Estimates for ideal, clean interfaces

Pnma HfSi(001) on Fm-3m Pt(100) by surrogate r²SCAN+rVV10 → work of interfacial separation 4.99 J m⁻²
cubic LaSn3(110) on top of orthorhombic NiGe(001) by surrogate r²SCAN+rVV10 → work of interfacial separation 1.79 J m⁻²
CsCl-type YbPd(111) on top of cubic LaRh2(111) by surrogate r²SCAN+rVV10 → work of interfacial separation 2.78 J m⁻²
cubic RhSi(110) on top of pyrite CuS2(110) by surrogate r²SCAN+rVV10 → work of interfacial separation 1.59 J m⁻²
I4/mcm Hf2Si(101) on I-42d CuGaSe2(110) by surrogate r²SCAN+rVV10 (remark: this method failed a lab check: work of separation) → work of interfacial separation 1.89 J m⁻²
cubic InSb(100) on top of trigonal ZrSe2(0001) by surrogate r²SCAN+rVV10 → work of interfacial separation 0.32 J m⁻²
pyrochlore Bi2Ru2O7(111) on top of rhombohedral RbSmO2(0001) by surrogate r²SCAN+rVV10 (remark: this method failed a lab check: work of separation) → work of interfacial separation 0.72 J m⁻²
hexagonal Hf5Si3(10-10) on top of cubic Cu3TaS4(110) by surrogate r²SCAN+rVV10 (remark: this method failed a lab check: work of separation) → work of interfacial separation 2.49 J m⁻²
Os(0001)/MgAl2O4(001) by surrogate r²SCAN+rVV10 (remark: this method failed a lab check: a work of adhesion's change between two substrates) → work of separation (WoS) 0.9 J m⁻²
FeB-type TiB(101) on top of SiO2(101) [I-42d] by surrogate r²SCAN+rVV10 (remark: this method failed a lab check: work of separation) → work of interfacial separation 3.04 J m⁻²
tetragonal Cr5B3(001) on top of oP10-CrB4(101) by surrogate r²SCAN+rVV10 → work of interfacial separation 5.69 J m⁻²
cubic AcH2(111) on top of K2NiF4-type Ba2ZrS4(001) by surrogate r²SCAN+rVV10 (remark: this method failed a lab check: work of separation) → work of interfacial separation 0.87 J m⁻²